Learned estimates of DFT results (not first-principles results)

With ML-r2SCAN+rVV10, we obtain for an InSe(0001) (P6₃/mmc)/cubic Cs₂SnCl₆(111) junction a dipole potential step across the interface of 0.3 eV.

With ML-r2SCAN+rVV10, we obtain for hexagonal Sm₂Ga₂I [P6₃/mmc] an elastic modulus c11 of 128 GPa.

With ML-DFT-r2SCAN, we obtain for tetragonal Sn₂PdPb₄Al₃ [P-4m2] a free-carrier plasma energy without interband screening of 5.0 eV.

Calculations on orthorhombic HfVTa₂B₄ [Pmm2] with ML-DFT-r2SCAN yield an elastic modulus c33 of 517 GPa.